These calculated values have been blurred a little, so none is exact.

Result for N on O's site next to interstitial H in bixbyite In2O3 (Ia-3), approximate r2SCAN meta-GGA level, complex binding energy for N_O²⁺ + Hᵢ⁺ ⇌ (N_O-Hᵢ)³⁺ (positive if bound): -0.56 eV.
We consider F on O's site next to N on O's site in cubic Y2O3 (Ia-3), for which the approximate HSE06 hybrid DFT complex binding energy for neutral pair from neutral constituents (positive if bound) is about 3.23 eV.
We report the approximate r2SCAN (VASP, relaxed) shift in the Schottky barrier for electrons for the S-on-Si defect in atomic layer 2 (site 1, next to 4 Si atoms) of the Si/amorphous Ti₀.₅₀Si₀.₅₀ junction, sample 14 as about -0.17 eV.
Applied to a pair made of a C-for-P substitution and a missing In atom in indium phosphide (remark: C_P–v_In(+1) can rearrange into a lower defect; C_P–v_In(0) can rearrange into a lower defect; C_P–v_In can rearrange into a lower defect), approximate HSE06 hybrid DFT gives the (+/0) defect level above the top of the valence band as 0.4 eV.
With exchange and correlation described by approximate HSE06 hybrid DFT, the E_mig along [0 0 1] for B diffusing interstitially in ordered ferroelectric HZO (Pc, singly negative) is about 1.72 eV.
System: Li diffusing interstitially in silicon (singly positive); functional: approximate HSE06 hybrid DFT; ΔEm for 3D migration: 1.24 eV.
The approximate r2SCAN meta-GGA number for the grain boundary segregation energy per defect of Cu Σ11(113) GB + C_i (site 1) + C_i (site 3) in a ×4 cell is about -0.8 eV.
When Fe diffusing interstitially in orthorhombic disilicon dinitride oxide (Cmc2₁, doubly positive, unpaired electrons: 4) is treated with approximate HSE06 hybrid DFT, the E_mig along [0 0 1] is about 0.2 eV.
For the band offset shift (Al₀.₅Ga₀.₅As − GaAs) of P in place of As at the interface of Al0.5Ga0.5As on GaAs(001) (1.56×10¹⁴ per cm²), approximate r2SCAN meta-GGA yields about 0.00 eV.
Within approximate HSE06 hybrid DFT, the complex binding energy for neutral pair from neutral constituents (positive if bound) for a pair made of a missing Se atom and the H interstitial in zinc selenide comes to 2.35 eV.
The table lists the approximate r2SCAN meta-GGA segregation energy relative to bulk silicon for a substitutional S impurity (Ge or Si site) at the Si₀.₅Ge₀.₅-on-Si(111) interface (1.95 x 10^14 cm^-2) (remark: the alloy is an ordered stand-in) as -0.04 eV.
The table lists the approximate r2SCAN+rVV10 with HSE06 band edges conduction band offset Ec(SnSe₂) − Ec(GeH) for a vertical SnSe₂/GeH heterostructure of monolayers (remark: unreliable, as it has next to no gap) as about -1.41 eV.
